Machine-learning estimates, not calculations

F-43m AlAs(100) on Fm-3m K2Te(110) by ML-estimated r2SCAN+rVV10 -> work of separation 0.91 J/m²
Pt (111) in contact with Ti-terminated Ti5Si3 (0001) (Mn5Si3 type) by ML-estimated r2SCAN+rVV10 (remark: this method has passed no lab check, and failed one on pairs that react) -> work of separation 5.46 J/m²
Pm-3m YPt3(110) on R-3m RbTmO2(0001) by ML-estimated r2SCAN+rVV10 (remark: this method failed a lab check: work of separation) -> work of separation 0.61 J/m²
HoTl (111) on a ScRh3 (111) substrate by ML-estimated r2SCAN+rVV10 -> work of separation 3.39 J/m²
TbHg (100) on a TiSi2 (021) [Cmcm] substrate by ML-estimated r2SCAN+rVV10 -> work of separation 3.03 J/m²
LaGa2 (0001) on a MgB9N (0001) substrate by ML-estimated r2SCAN+rVV10 (remark: this method failed a lab check: work of separation) -> work of separation 2.24 J/m²
Fm-3m TiC(100) on P4/nmm ZrSiS(001) by ML-estimated r2SCAN+rVV10 -> work of separation 0.53 J/m²
RuAl (100) on a LaGa2 (0001) substrate by ML-estimated r2SCAN+rVV10 -> work of separation 4.88 J/m²
Sc2O2S (0001) on a hexagonal MoTe2 (0001) substrate by ML-estimated r2SCAN+rVV10 -> work of separation 0.43 J/m²
Cmmm Nb5B6(010) on R-3m Ti5Al2C3(0001) by ML-estimated r2SCAN+rVV10 -> work of separation 4.14 J/m²
Nb (110) on a Rb2PtC2 (10-10) substrate by ML-estimated r2SCAN+rVV10 (remark: this method failed a lab check: work of separation) -> work of separation 0.38 J/m²
Ag2MoO4 (110) on a NaCl (110) substrate by ML-estimated r2SCAN+rVV10 -> work of separation 0.7 J/m²